ML-r2SCAN+U predicts that CoB₂S₄O₁₆ (Cmmm, No. 65) has a saturation magnetic polarisation Js of 0.125 T. ML-r2SCAN predicts that Lu3NiZrN5 (R3m) has a saturation magnetic polarisation Js of 0.004 T.